Predictions of a model fitted to DFT for real and hypothetical materials (not calculations):

Formula, Method, Remark, Mass density (ρ) [g/cm3]
amorphous 34.2Al₂O₃·38.9GeO₂·17.4SiO₂·9.4CaO, ML-r2SCAN+rVV10, a learned potential made the glass, 3.42
amorphous Si₀.₉₆Mg₀.₀₄O₁.₇₃₄N₀.₁₅₁, ML-r2SCAN+rVV10, a learned potential made the glass, 2.33
amorphous Lu₀.₆₈Mg₀.₃₂O₁.₁₈₅N₀.₁₀₃, ML-r2SCAN+rVV10, a learned potential made the glass, 7.83
amorphous Ta71Ge15Ti14 oxide, ML-r2SCAN+rVV10, a learned potential made the glass, 6.62
amorphous As₂₀Te₂₆Se₅₄, ML-r2SCAN+rVV10, a learned potential made the glass, 4.81
amorphous 66.3ZrO₂·16.3La₂O₃·17.4SiO₂, ML-r2SCAN+rVV10, a learned potential made the glass, 5.32
amorphous W37Hf26Sr22Mg15 oxide, ML-r2SCAN+rVV10, a learned potential made the glass, 6.30
amorphous 52.7Al₂O₃·24.4ZnO·22.9SiO₂, ML-r2SCAN+rVV10, a learned potential made the glass, 3.32
amorphous Ti42Se39Si19 oxide, ML-r2SCAN+rVV10, a learned potential made the glass, 3.64
amorphous Hf64W36 oxide, ML-r2SCAN+rVV10, a learned potential made the glass, 7.63
amorphous Ge₁₃Sb₃Te₆S₇₈, ML-r2SCAN+rVV10, a learned potential made the glass, 2.71
amorphous 47.1Ta₂O₅·52.9PbO, ML-r2SCAN+rVV10, a learned potential made the glass, 7.96